Machine-learning estimates, not calculations

Q: What does ML-r2SCAN+rVV10 give for Pm-3m VTc(100) on Pm-3m HoHg(111)?
A: The work of interfacial separation is 3.4 J/m².

Q: What does ML-r2SCAN+rVV10 give for hexagonal TaGe₂ (101̄0) deposited on cubic BAs (110) (remark: this method failed a lab check: work of separation)?
A: The work of interfacial separation is 2.5 J/m².

Task: estimate the ML-r2SCAN+rVV10 result for Li(110) on TiSi-ended Ti5Si3(0001) (Mn5Si3 structure) (remark: this method has passed no lab check, and failed one on pairs that react).
Answer: work of separation (WoS) 1.8 J/m²

Task: estimate the ML-r2SCAN+rVV10 result for Ir(111) on W2C(101) (ζ-Fe2N structure) (remark: this method has passed no lab check, and failed one on pairs that react).
Answer: work of separation (WoS) 4.7 J/m²

Q: What does ML-r2SCAN+rVV10 give for R-3m PdCoO2(0001) on F-43m SiC(110) (remark: this method failed a lab check: work of separation)?
A: The work of interfacial separation is 4.7 J/m².

Q: What does ML-r2SCAN+rVV10 give for trigonal SiTe₂ (0001) deposited on cubic BaF₂ (111) (remark: this method failed a lab check: work of separation)?
A: The work of interfacial separation is 0.2 J/m².

Task: estimate the ML-r2SCAN+rVV10 result for orthorhombic SiS₂ (110) deposited on cubic CaO (100).
Answer: work of interfacial separation 0.2 J/m²

Q: What does ML-r2SCAN+rVV10 give for cubic PrMg (100) deposited on orthorhombic LaRh (010)?
A: The work of interfacial separation is 1.7 J/m².

Task: estimate the ML-r2SCAN+rVV10 result for trigonal TiTe₂ (0001) deposited on cubic TbMg (100).
Answer: work of interfacial separation 2.1 J/m²

Q: What does ML-r2SCAN+rVV10 give for rhombohedral Fe₂O₃ (101̄1) deposited on cubic YN (100)?
A: The work of interfacial separation is 1.9 J/m².

Q: What does ML-r2SCAN+rVV10 give for orthorhombic Ru₄Si₃ (001) deposited on tetragonal Zr₂Si (101)?
A: The work of interfacial separation is 4.1 J/m².

Q: What does ML-r2SCAN+rVV10 give for Pmn21 WTe2(001) on Im-3m W(100)?
A: The work of interfacial separation is 2 J/m².